About these data: all values are estimated by a machine-learned model of the named method and are neither calculated nor measured. Some random noise has been added.

The E_b for neutral defects (energy released on pairing) for Cd on Si's site next to F on Si's site in diamond cubic Si (Fd-3m), according to estimated HSE06 hybrid DFT, is 2.4 eV.
For substitutional sodium neighboring the sodium interstitial in Si-I, the estimated HSE06 hybrid DFT complex binding energy for neutral pair from neutral constituents (positive if bound) is about 2.4 eV.
Method: estimated HSE06 hybrid DFT; property: binding energy (positive if they attract) (between neutral defects); structure: O-site Se next to Al-site Bi in rhombohedral perovskite LaAlO₃; value: about -0.09 eV.
Estimated HSE06 hybrid DFT binding energy of the complex (positive = bound) for neutral pair from neutral constituents for an interstitial hydrogen atom next to the aluminum self-interstitial in rhombohedral AlLaO3 (R-3c): 1.26 eV.
For reference, the estimated HSE06 hybrid DFT pairing energy (positive if bound) for neutral pair from neutral constituents for Ba on Si's site next to Sb on C's site in 4H-SiC (P63mc) is about 0.95 eV.
We report the estimated r2SCAN meta-GGA dopant segregation energy (positive if the dopant prefers the semiconductor interior to every interface site) for phosphorus occupying one Si site located at the Si(001)/Tl (hcp) boundary (remark: an idealized interface) as -1.13 eV.
For the Pdᵢ-Au_Ti complex in anatase titanium dioxide, we find the estimated HSE06 hybrid DFT binding energy for neutral pair from neutral constituents (isolated defects minus complex) to be about 3.1 eV.
In estimated r2SCAN meta-GGA, the relaxed adhesion energy (work per area to split the interface, minimized over which surface keeps the impurity) associated with a layer of Rh(111) on a substrate of YF3(010) (β-YF3 structure) with boron at an areal density of 12.7 nm^-2 sandwiched between them (remark: not checked against measurements) is about 0.0 J m-2.
In estimated HSE06 hybrid DFT, the E_bind (neutral pair from neutral constituents, > 0 is attractive) associated with a complex of a P-on-Zr substitution and a Cl-on-O substitution (P_Zr–Cl_O) in zircon-type ZrSiO4 is about 3.2 eV.
Method: estimated r2SCAN meta-GGA; property: segregation energy (energy change on moving the dopant from inside the semiconductor to its most stable interface site); structure: an interface between Sr and Si(001) containing a single gallium atom replacing Si (remark: an idealized interface); value: -1.0 eV.
